Machine-learning estimates, not calculations

Task: estimate the surrogate HSE06 hybrid DFT result for a Sr–Ag defect pair (Sr_Hf–Ag_Hf) in monoclinic HfO2.
Answer: binding energy of the complex (Ag_Hf²⁻ + Sr_Hf²⁻ ⇌ (Ag_Hf-Sr_Hf)⁴⁻, energy cost of separating the pair) -0.27 eV

Task: estimate the ML-HSE06 hybrid DFT result for Sc on C's site next to interstitial N in 3C-SiC in F-43m.
Answer: binding energy of the complex (Sc_C²⁺ + N_i⁺ ⇌ (Sc_C-N_i)³⁺, energy cost of separating the pair) 0.9 eV